Properties predicted by machine learning for materials that may not exist.

Hf6YSe2 (space group C2/m) by ML-r2SCAN -> E_form -0.6 eV/atom
MoRh2Pt (space group Ama2) by ML-r2SCAN -> E_form -0.3 eV/atom